Crystal; Theory; Remark; Interfacial work of separation [J m⁻²]
fcc Ag(110)/cubic NbC(100) stack; ML-r2SCAN+rVV10; this method failed a lab check; 1.58
rhombohedral Ga2O3(0001)/tetragonal AgInS2(110) stack; ML-r2SCAN+rVV10; this method failed a lab check; 0.96
tetragonal CuMnAs(100)/cubic HfN(100) stack; ML-r2SCAN+rVV10; this method failed a lab check; 2.03
cubic PbSe(100)/cubic antiperovskite Ca3PN(110) stack; ML-r2SCAN+rVV10; this method failed a lab check; 0.90
Immm RbO(011) on I4/mmm Ca4P2O(001); ML-r2SCAN+rVV10; this method failed a lab check; 0.35
tetragonal CuAl2(110)/stannite Cu2CdSnTe4(001) stack; ML-r2SCAN+rVV10; this method failed a lab check; 0.97
monoclinic HfS3(001)/cubic Ge(100) stack, fit 4; ML-r2SCAN+rVV10; this method failed a lab check; 0.66
rutile IrO2(110)/tetragonal CuGaSe2(101) stack; ML-r2SCAN+rVV10; this method failed a lab check; 1.35
P63/mmc AuSn(10-10) on F-43m GaN(100); ML-r2SCAN+rVV10; this method failed a lab check; 2.62
hexagonal AgCoO2(0001)/cubic GaAs(100) stack, fit 2; ML-r2SCAN+rVV10; this method failed a lab check; 2.11
rock-salt KI(100)/cubic TiN(100) stack; ML-r2SCAN+rVV10; this method failed a lab check; 0.37
tetragonal Ta4N5(001)/monoclinic Pt6Si5(001) stack; ML-r2SCAN+rVV10; this method failed a lab check; 2.40
cubic InP(110)/orthorhombic Ba3P4(100) stack; ML-r2SCAN+rVV10; this method failed a lab check; 0.91
C2/m NbAs2(001) on P63mc ZnO(11-20), fit 2; ML-r2SCAN+rVV10; this method failed a lab check; 2.05
L10 NbIr(101)/orthorhombic BaPd(010) stack; ML-r2SCAN+rVV10; this method failed a lab check; 1.78
P63/mmc WS2(0001) on I41/amd NbBO4(110); ML-r2SCAN+rVV10; this method failed a lab check; 0.25
rutile IrO2(101)/orthorhombic Na2S5(011) stack; ML-r2SCAN+rVV10; this method failed a lab check; 1.17
cubic GaAs(110)/orthorhombic In4Se3(010) stack; ML-r2SCAN+rVV10; this method failed a lab check; 0.37
cubic ZnAl2O4(110)/orthorhombic AuSn4(001) stack; ML-r2SCAN+rVV10; this method failed a lab check; 0.91
orthorhombic Ca2Si(100)/fluorite-type NiSi2(111) stack; ML-r2SCAN+rVV10; this method failed a lab check; 1.65
Pbam Ti9Se2(100) on Fd-3m TiW(110) [bcc (110)]; ML-r2SCAN+rVV10; this method failed a lab check; 3.86
hexagonal Nb2AlC(0001)/monoclinic HfO2(10-1) stack; ML-r2SCAN+rVV10; this method failed a lab check; 2.15
rhombohedral B(01-12)/trigonal Si3N4(10-10) stack; ML-r2SCAN+rVV10; this method failed a lab check; 3.74
rock-salt KF(100)/cubic AlAs(110) stack; ML-r2SCAN+rVV10; this method failed a lab check; 0.37
I-42d CaGeN2(110) on Fd-3m LaPt2(110); ML-r2SCAN+rVV10; this method failed a lab check; 2.40
C15 NdMg2(110)/hexagonal AlN(0001)A stack; ML-r2SCAN+rVV10; this method failed a lab check; 2.89
tetragonal Ti5Si4(001)/tetragonal Hf3Te2(001) stack; ML-r2SCAN+rVV10; this method failed a lab check; 1.13
monoclinic LaNbO4(22-1)/hexagonal Mg(10-10) stack; ML-r2SCAN+rVV10; this method failed a lab check; 1.17
Heusler Co2FeSi(110)/cubic AlAs(110) stack; ML-r2SCAN+rVV10; this method failed a lab check; 2.08
Pnma Ni2Si(101) on F-43m ZnTe(110); ML-r2SCAN+rVV10; this method failed a lab check; 1.33
orthorhombic perovskite NaMgF3(010)/cubic GaP(110) stack; ML-r2SCAN+rVV10; this method failed a lab check; 0.53
cubic PbS(111)/cubic GeTe(111) stack; ML-r2SCAN+rVV10; this method failed a lab check; 0.56